Machine-learning estimates, not calculations

| crystal | space group | system | functional | remark | (0/+) thermodynamic transition level above the valence band edge [eV] |
|---|---|---|---|---|---|
| quartz (silicon dioxide) | P3221, No. 154 | Na_i-As_Si associate | ML-HSE06 | shallow levels aren't counted | 3 |